Nd4Ta3Nb9S24 [P6322] by ML-HSE06 (remark: 4f levels left out) → estimated band gap 1.08 eV
Ag₂OsBr₄F₂ [Cm, No. 8] by ML-HSE06 → estimated band gap 1.68 eV
BaCaMg₄As₂P₂ [P3m1, No. 156] by ML-HSE06 with spin-orbit coupling → estimated band gap 1.54 eV
Ca₂ZnWO₆ [R3, No. 146] by ML-HSE06 → estimated band gap 4.67 eV